Compound  Symmetry  System  Functional  Remark  Formation energy with Fermi level at valence band top (charge -1) [eV]
BaGeSiS4  P21/m, no. 11  point defect As_Ge, in the growth that favours it most  ML-r2SCAN+rVV10 with HSE06 band edges  further charges may be stable  3.38
La3Cu3As4  I-43d, no. 220  point defect v_Cu, in the growth that favours it most  ML-r2SCAN+rVV10 with HSE06 band edges  further charges may be stable  0.35
Al8As7P  R-3m, no. 166  point defect P_i, in the growth that favours it most  ML-r2SCAN with HSE06 band edges  further charges may be stable  4.12
Zr4Co5As5  I-4, no. 82  point defect v_Zr, in the growth that favours it most  ML-r2SCAN with HSE06 band edges  further charges may be stable  3.35